orthorhombic Cs5Nb2O4Cl9 (Immm, orthorhombic), O vacancy (VO)
functional: ML-r2SCAN+rVV10 with HSE06 band edges
remark: further charges may be stable
transition level above valence band (0/-1): 3.3 eV

tetragonal Ba2OTe (P4/nmm, tetragonal), N-on-O substitution (NO)
functional: ML-r2SCAN+rVV10 with HSE06 band edges
remark: further charges may be stable
transition level above valence band (0/-1): 1.8 eV

monoclinic B4SnO8 (C2/m, monoclinic), B on the Sn site (BSn)
functional: ML-DD-RSH-CAM
remark: further charges may be stable
transition level above valence band (0/-1): 3.0 eV

MgSiAs2 (I-42d), As vacancy
functional: ML-DD-RSH-CAM
remark: further charges may be stable
transition level above valence band (0/-1): 1.1 eV

monoclinic Ba2Ga2(B2O5)(BO3)2 (C2/c, monoclinic), Ba vacancy (VBa)
functional: ML-HSE06
remark: further charges may be stable
transition level above valence band (0/-1): 0.9 eV

gamma-Sr2GeSe4, Sb-on-Ge substitution (SbGe)
functional: ML-r2SCAN+rVV10 with HSE06 band edges
remark: further charges may be stable
transition level above valence band (0/-1): 2.0 eV

hexagonal silver aluminate (AgAlO2) (P63/mmc, hexagonal), O self-interstitial (O_i)
functional: ML-HSE06
remark: further charges may be stable
transition level above valence band (0/-1): 2.0 eV

tetragonal ordered ZnTe0.5S0.5 (P-4m2, tetragonal), N-on-S substitution (NS)
functional: ML-HSE06
remark: further charges may be stable
transition level above valence band (0/-1): 0.0 eV

K2AgAlAs2 (Cmce), K vacancy
functional: ML-HSE06
remark: further charges may be stable
transition level above valence band (0/-1): 0.0 eV

hexagonal Ba3(BO3)As (P63/mmc, hexagonal), K-on-Ba substitution (KBa)
functional: ML-HSE06
remark: further charges may be stable
transition level above valence band (0/-1): 0.1 eV

triclinic C12H23PSe (P-1, triclinic), H vacancy (VH)
functional: ML-r2SCAN with HSE06 band edges
remark: further charges may be stable
transition level above valence band (0/-1): 3.3 eV

Ba3As14 (P21/c), C on As's site
functional: ML-r2SCAN+rVV10 with HSE06 band edges
remark: further charges may be stable
transition level above valence band (0/-1): 0.5 eV